Estimates for ideal, clean interfaces

surrogate r2SCAN+rVV10 gives MAX-phase Ti₂AlN(0001) grown on cubic LuMg(100) an ideal work of separation (W_sep) of 3.06 J m-2.